rhombohedral La$_6$HfIn$_4$Cu$_4$W in R$\bar{3}$m, #166 by ML-r2SCAN => resistivity × MFP, worst axis 37 ×10⁻¹⁶ Ω m²
hexagonal CaPd$_6$Al$_4$ in P$\bar{6}$m2, #187 by ML-r2SCAN => resistivity × MFP, worst axis 19 ×10⁻¹⁶ Ω m²
tetragonal Rh$_6$PdPt in P4/mmm, #123 by ML-r2SCAN => resistivity × MFP, worst axis 6 ×10⁻¹⁶ Ω m²
monoclinic Au$_5$InAl$_6$ in C2/m, #12 by ML-r2SCAN => resistivity × MFP, worst axis 16 ×10⁻¹⁶ Ω m²
La2AlSi in Amm2 by ML-r2SCAN => resistivity × MFP, worst axis 77 ×10⁻¹⁶ Ω m²
tetragonal La$_2$YAu$_2$ in P4/mbm, #127 by ML-r2SCAN => resistivity × MFP, worst axis 21 ×10⁻¹⁶ Ω m²
orthorhombic Sr$_2$CuGeSi$_2$ in Fmmm, #69 by ML-r2SCAN => resistivity × MFP, worst axis 148 ×10⁻¹⁶ Ω m²
ZrS in P-1 by ML-r2SCAN => resistivity × MFP, worst axis 47 ×10⁻¹⁶ Ω m²
orthorhombic Sr$_5$Mg$_4$Al$_5$Fe in Pmmm, #47 by ML-r2SCAN => resistivity × MFP, worst axis 66 ×10⁻¹⁶ Ω m²
trigonal Sc$_3$InIr$_2$Ru$_2$ in P$\bar{3}$m1, #164 by ML-r2SCAN => resistivity × MFP, worst axis 17 ×10⁻¹⁶ Ω m²
orthorhombic Sc$_2$Zn$_3$Sn$_3$ in Amm2, #38 by ML-r2SCAN => resistivity × MFP, worst axis 19 ×10⁻¹⁶ Ω m²
orthorhombic BPd$_3$Ag$_2$ in Cmmm, #65 by ML-r2SCAN => resistivity × MFP, worst axis 18 ×10⁻¹⁶ Ω m²
ScRh4Nb2 in P42/mnm by ML-r2SCAN => resistivity × MFP, worst axis 19 ×10⁻¹⁶ Ω m²
rhombohedral Sr$_4$MgNi$_2$ in R$\bar{3}$m, #166 by ML-r2SCAN => resistivity × MFP, worst axis 33 ×10⁻¹⁶ Ω m²
orthorhombic Sr$_2$BiZn$_3$ in Fmmm, #69 by ML-r2SCAN => resistivity × MFP, worst axis 68 ×10⁻¹⁶ Ω m²
orthorhombic TaV$_5$Cu$_2$Ag$_{18}$Pd$_6$ in Immm, #71 by ML-r2SCAN => resistivity × MFP, worst axis 40 ×10⁻¹⁶ Ω m²
rhombohedral Sc$_3$NbNi$_8$ in R3m, #160 by ML-r2SCAN => resistivity × MFP, worst axis 20 ×10⁻¹⁶ Ω m²
orthorhombic Sc$_2$YAl$_5$ in Pmm2, #25 by ML-r2SCAN => resistivity × MFP, worst axis 25 ×10⁻¹⁶ Ω m²
tetragonal HfAuIn$_2$ in I4mm, #107 by ML-r2SCAN => resistivity × MFP, worst axis 27 ×10⁻¹⁶ Ω m²
tetragonal Fe$_3$Te$_8$Ru$_2$ in I4$_1$/a, #88 by ML-r2SCAN => resistivity × MFP, worst axis 99 ×10⁻¹⁶ Ω m²
tetragonal Sc$_2$RhGe$_2$ in P4/mbm, #127 by ML-r2SCAN => resistivity × MFP, worst axis 22 ×10⁻¹⁶ Ω m²
Y2PdN2 in I4/mmm by ML-r2SCAN => resistivity × MFP, worst axis 304 ×10⁻¹⁶ Ω m²
DyNi2Si2 in I4/mmm by ML-r2SCAN => resistivity × MFP, worst axis 12 ×10⁻¹⁶ Ω m²
tetragonal Ni$_2$W$_{11}$ in P$\bar{4}$m2, #115 by ML-r2SCAN => resistivity × MFP, worst axis 19 ×10⁻¹⁶ Ω m²